{"formula": "Pt(001)/diamond-structured C(110) interface", "xc": "ML-r2SCAN+rVV10 with HSE06 band edges", "Schottky barrier height for electrons [eV]": 4.0}
{"formula": "Fe(110)/LaInO3(010) interface", "xc": "ML-r2SCAN+rVV10 with HSE06 band edges", "Schottky barrier height for electrons [eV]": 1.4}
{"formula": "Nb(110)/LaGaO3(120) interface", "xc": "ML-r2SCAN+rVV10 with HSE06 band edges", "Schottky barrier height for electrons [eV]": 1.7}
{"formula": "RuAl(110) on MgO(001) (rock salt structure)", "xc": "ML-r2SCAN+rVV10 with HSE06 band edges", "Schottky barrier height for electrons [eV]": 3.5}